Surrogate-model predictions for materials that may not exist (not first-principles results):

When Ba9Hf7PdPtO27 (R-3m) is calculated with ML-r2SCAN, the high-frequency relative permittivity is 4.72.
We ran ML-HSE06 on RbScSnO4 (Pm) and found that its high-frequency relative permittivity is 3.25.
We ran ML-r2SCAN on CaTaO2N (calcium tantalum oxynitride) (Cm) and found that its r2SCAN electronic dielectric constant is 5.98.
We ran ML-HSE06 on double perovskite Ca2NiOsO6 and found that its high-frequency relative permittivity is 6.07.
When RbAlTe2 (P-1) is calculated with ML-HSEsol, the high-frequency relative permittivity is 4.62.
We ran ML-r2SCAN on MgGeS3 (C2/m) and found that its r2SCAN electronic dielectric constant is 5.09.
When MgTm2O4 (I-4m2) is calculated with ML-r2SCAN0, the high-frequency relative permittivity is 3.33.
We ran ML-HSE06, on the structure from r2SCAN+D4 on Li3PrS3 (R-3) and found that its optical dielectric constant ε∞ calculated with HSE06 is 4.37.
When Na3NpO4 (Fmmm) is calculated with ML-HSE06, the high-frequency relative permittivity is 3.22.
We ran ML-HSE06 on Tl4CrI6 (Cccm) and found that its high-frequency relative permittivity is 5.31.
When Sr3LuRhO6 (P21) is calculated with ML-r2SCAN, the high-frequency relative permittivity is 4.40.
We ran ML-HSE06, on the structure from r2SCAN on Li2WO4 (lithium tungstate) (P2/c) and found that its optical dielectric constant ε∞ calculated with HSE06 is 3.57.
When GdO(NO3) (gadolinium oxynitrate) (Pcca) is calculated with ML-r2SCAN and r2SCAN+rVV10, the high-frequency relative permittivity is 3.41.
We ran ML-r2SCAN and r2SCAN+rVV10 on Rb2GeAs2Au2 (Pnnm) and found that its high-frequency relative permittivity is 8.3.
When Ag7HgHfV7O24 (R3) is calculated with ML-r2SCANh, the high-frequency relative permittivity is 4.55.
We ran ML-r2SCAN on Zn6Cd3HgSe6S4 (P-1) and found that its r2SCAN electronic dielectric constant is 6.43.